Values estimated by a neural network for real and hypothetical materials

RuInO₄(1 1 1̄) in P2/c, #13
functional: ML-r²SCAN
VBM depth below vacuum: 6.25 eV